Estimated by a model fitted to DFT

Compound, Space group, Case, Functional, Remark, Result
monoclinic HfZrO4, "Pc, #7", "pair made of the carbon interstitial and indium incorporated on the hafnium sublattice (C(i)–In(Hf)), ordered mixed crystal", surrogate HSE06 hybrid DFT, shallow levels aren't counted, (0/-) acceptor level above the valence band 3.33 eV
wurtzite AlN, "P63mc, #186", pair made of the beryllium interstitial and phosphorus incorporated on the aluminum sublattice (Be(i)–P(Al)), surrogate HSE06 hybrid DFT, shallow levels aren't counted, (4+/2+) transition level below the conduction band 3.33 eV
diamond (C), -, pair made of a substitutional silicon atom and a substitutional chlorine atom (Si(C)–Cl(C)), surrogate HSE06 hybrid DFT, -, pair binding energy (positive if bound) for neutral defects 0.44 eV
monoclinic HfO2, -, "hafnium-vacancy-assisted migration of hafnium-site rhenium, triply negative", ML-estimated r2SCAN meta-GGA, -, migration barrier 3.44 eV
rhombohedral LiTaO3, -, "iron diffusing interstitially, net charge 0", ML-predicted HSE06 hybrid DFT, -, migration barrier 0.87 eV
monoclinic Ga2O3, -, pair made of tantalum incorporated on the gallium sublattice and nitrogen incorporated on the oxygen sublattice (Ta(Ga)–N(O)), surrogate HSE06 hybrid DFT, shallow levels aren't counted, (+/0) donor level below the conduction band 0.21 eV
monoclinic ZrO2, "P21/c, #14", pair made of the manganese interstitial and sulfur incorporated on the oxygen sublattice (Mn(i)–S(O)), ML-predicted HSE06 hybrid DFT, -, pair binding energy (positive if bound) for S(O)× + Mn(i)••• → (S(O)-Mn(i))••• 0.5 eV
alpha-quartz SiO2, "P3221, #154", pair made of the chromium interstitial and the chromium interstitial (Cr(i)–Cr(i)), ML-estimated HSE06 hybrid DFT, shallow levels aren't counted, (+/0) donor level above the valence band 4.89 eV
diamond cubic Si, -, pair made of a substitutional tin atom and a substitutional palladium atom (Sn(Si)–Pd(Si)), surrogate HSE06 hybrid DFT, -, "pair binding energy (positive if bound) for p-type limit, E_F = E_v 0.24 eV"
bixbyite In2O3, Ia-3, Be on In's site next to Sn on In's site, surrogate HSE06 hybrid DFT, -, pair binding energy (positive if bound) for Fermi level at the host's own trapped hole's level -0.59 eV
wurtzite ZnO, "P63mc, #186", pair made of the sodium interstitial and hafnium incorporated on the zinc sublattice (Na(i)–Hf(Zn)), ML-predicted HSE06 hybrid DFT, -, "pair binding energy (positive if bound) for p-type limit, E_F = E_v -0.97 eV"
corundum (Al2O3), -, pair made of fluorine incorporated on the oxygen sublattice and beryllium incorporated on the aluminum sublattice (F(O)–Be(Al)), ML-estimated HSE06 hybrid DFT, shallow levels aren't counted, (0/2-) transition level above the valence band 7.96 eV
h-BN, P63/mmc, Ba on B's site next to interstitial Co, surrogate HSE06 hybrid DFT, -, pair binding energy (positive if bound) for neutral defects 4.39 eV
wurtzite GaN, -, "silver diffusing interstitially, doubly positive", surrogate r2SCAN meta-GGA, -, migration barrier 0.85 eV
zinc-blende GaP, F-43m, Y on Ga's site next to Zr on Ga's site, ML-predicted HSE06 hybrid DFT, -, pair binding energy (positive if bound) for neutral defects 0.1 eV
rutile SnO2, -, pair made of tantalum incorporated on the tin sublattice and carbon incorporated on the oxygen sublattice (Ta(Sn)–C(O)), ML-estimated HSE06 hybrid DFT, shallow levels aren't counted, (3+/0) transition level above the valence band 2.14 eV
MgO, Fm-3m, S on O's site next to S on O's site, surrogate HSE06 hybrid DFT, -, pair binding energy (positive if bound) for S(O)× + S(O)× → (S(O)-S(O))× 0.07 eV
CuAu-type InGaAs2, -, "pair made of sodium incorporated on the gallium sublattice and calcium incorporated on the gallium sublattice (Na(Ga)–Ca(Ga)), ordered mixed crystal", surrogate HSE06 hybrid DFT, shallow levels aren't counted, (0/-) acceptor level above the valence band 0.16 eV
cuprite (Cu2O), -, pair made of zirconium incorporated on the copper sublattice and tellurium incorporated on the oxygen sublattice (Zr(Cu)–Te(O)), estimated HSE06 hybrid DFT, -, pair binding energy (positive if bound) for Te(O)× + Zr(Cu)′ → (Te(O)-Zr(Cu))′ 0.3 eV
orthorhombic Si2N2O, -, "aluminum diffusing interstitially, net charge 0", surrogate HSE06 hybrid DFT, -, migration barrier 0.7 eV
bulk 2H-WSe2, -, "hafnium diffusing interstitially, net charge 0", ML-r2SCAN meta-GGA, -, migration barrier 1.8 eV
4H-SiC, -, pair made of sulfur incorporated on the carbon sublattice and chlorine incorporated on the carbon sublattice (S(C)–Cl(C)), estimated HSE06 hybrid DFT, -, "pair binding energy (positive if bound) for p-type limit, E_F = E_v -2.42 eV"
beta-Si3N4, P63/m, Mn on Si's site next to P on Si's site, surrogate HSE06 hybrid DFT, -, pair binding energy (positive if bound) for Mn(Si)′′ + P(Si)′ → (Mn(Si)-P(Si))′′′ -0.26 eV
monoclinic InGaZnO4, "P2/m, #10", "pair made of an oxygen interstitial and an indium monovacancy (O(i)–V(In)), ordered mixed crystal", ML-predicted HSE06 hybrid DFT, -, pair binding energy (positive if bound) for V(In)′′ + O(i)× → (V(In)-O(i))′′ 1.64 eV